# ML estimates for materials that may not exist (not simulated directly)

AgAu2GeSe4 (I222, orthorhombic)
functional: ML-DFT-HSE06
estimated energy band gap: 0.00 eV

NbVSnBi2PtO12 (P2_1/m, monoclinic)
functional: ML-DFT-HSE06
estimated energy band gap: 2.29 eV

Ir2RhTi (C2/c, monoclinic)
functional: ML-DFT-HSE06
estimated energy band gap: 0.00 eV

La2TiO5 (Cmc2_1, orthorhombic)
functional: ML-DFT-HSE06
estimated energy band gap: 5.11 eV

Si8H10O8 (P2_1/c, monoclinic)
functional: ML-DFT-HSE06
estimated energy band gap: 5.70 eV

Zr6H10N8O5 (P-1, triclinic)
functional: ML-DFT-HSE06
estimated energy band gap: 3.56 eV

Sr2Fe2TeAs2O12 (P2_1/c, monoclinic)
functional: ML-DFT-HSE06
estimated energy band gap: 2.77 eV

Ti(SO4)(OH)2 (Pmn2_1, orthorhombic)
functional: ML-DFT-HSE06
estimated energy band gap: 4.39 eV

CoPd2ZrO6 (Cm)
functional: ML-DFT-HSE06
estimated energy band gap: 0.62 eV

CuSbO2I (P2_1/m, monoclinic)
functional: ML-DFT-HSE06
estimated energy band gap: 1.02 eV

Rb4Sc3MnCr3Cl24 (P-31c, trigonal)
functional: ML-DFT-HSE06
estimated energy band gap: 1.51 eV

HgBeSe2 (Pmc21)
functional: ML-DFT-HSE06
estimated energy band gap: 1.55 eV

K2PdH2F8 (P21/c)
functional: ML-DFT-HSE06
estimated energy band gap: 4.24 eV

Li2Ga2TeS3 (C2, monoclinic)
functional: ML-DFT-HSE06
estimated energy band gap: 3.41 eV

Cs4Ge3Pd3Se4S4 (P2_1, monoclinic)
functional: ML-HSEsol
estimated energy band gap: 2.28 eV

SrPbSeBrF (P4/nmm, tetragonal)
functional: ML-HSE06 with spin-orbit coupling
estimated energy band gap: 1.50 eV

Tl2TcCl6 (Fm-3m, cubic)
functional: ML-DFT-HSE06
estimated energy band gap: 2.83 eV

Rb2BaMn2PbCl12 (P6_3/mmc, hexagonal)
functional: ML-DFT-HSE06
estimated energy band gap: 3.79 eV

SnCH5SBr3 (Pm, monoclinic)
functional: ML-DFT-HSE06
estimated energy band gap: 2.17 eV

Y2MgZrN (P4/mmm, tetragonal)
functional: ML-DFT-HSE06
estimated energy band gap: 0.00 eV

Pt2InTe2 (P6_3/mmc, hexagonal)
functional: ML-DFT-HSE06
estimated energy band gap: 0.00 eV

Rb7Mg7Tl3P18 (Pnma, orthorhombic)
functional: ML-DFT-HSE06
estimated energy band gap: 1.69 eV

ordered Cd0.9375Zn0.0625S (Im-3m, cubic)
functional: ML-DD-r2SCANH with spin-orbit coupling
estimated energy band gap: 1.18 eV

LaAsF (C2/m, monoclinic)
functional: ML-DFT-HSE06
estimated energy band gap: 0.17 eV

CsBa2As3O10 (P4/mmm, tetragonal)
functional: ML-DFT-HSE06
estimated energy band gap: 3.81 eV

Mg(VO)4(PO4)4 (P1, triclinic)
functional: ML-DFT-HSE06
estimated energy band gap: 2.26 eV

Hf4Ti3TeO13 (R3m, rhombohedral)
functional: ML-DFT-HSE06
estimated energy band gap: 1.86 eV

C6H9N3O2 (P21)
functional: ML-G0W0 with spin-orbit coupling
estimated energy band gap: 6.63 eV

Ta4TlFe3O16 (I4_1/amd, tetragonal)
functional: ML-G0W0 with spin-orbit coupling
estimated energy band gap: 2.49 eV

ZrNb2Fe4Si (R3m, rhombohedral)
functional: ML-DFT-HSE06
estimated energy band gap: 0.00 eV

LiTi2S4 (P-3m1)
functional: ML-DFT-HSE06
estimated energy band gap: 0.00 eV

Ni3VO4(PO4) (C2/m)
functional: ML-DFT-HSE06
estimated energy band gap: 3.97 eV